1. hexagonal YInO3 (space group No. 185): ML-HSE06 with spin-orbit coupling where it matters, over all directions effective mass of electrons 0.4 m_0
2. monoclinic Ra8Sb4O17 (space group No. 8): ML-r²SCAN effective mass of electrons 0.7 m_0
3. monoclinic FrBPb2F8 (space group No. 9): ML-DD-RSH-CAM with spin-orbit coupling estimated E_g 7.9 eV
4. (021) triclinic Ba18Ce4Ni3O30 surface (space group No. 1): ML-r2SCAN+U surface formation energy 0.7 J m-2
5. tetragonal LaZr2Zn (space group No. 99): ML-r²SCAN shear modulus 33 GPa
6. TaN(100)/1L ZrNCl: ML-r2SCAN+rVV10 with HSE06 band edges (remark: this method failed a lab check) Schottky barrier to the conduction band -0.2 eV
7. NbVO5 (space group C2/c): ML-r²SCAN optical dielectric constant 5.0
8. orthorhombic GdPd2Ge (space group No. 62): ML-r²SCAN shear modulus 42 GPa